Estimated by a model fitted to DFT

[estimated HSE06] bulk hexagonal BN, Cd_B-Se_N pair: energy released by the reaction Cd_B(-1) + Se_N(0) → Cd_B–Se_N(-1) = 1.04 eV
[surrogate HSE06] Hf0.5Zr0.5O2 in hafnia's polar orthorhombic form, with Hf and Zr in alternate (001) planes, first-neighbour pair formed by substitutional Si on the Zr site and a single C atom replacing O: binding energy of the complex formed via C_O(+2) + Si_Zr(0) → C_O–Si_Zr(+2) = 2.7 eV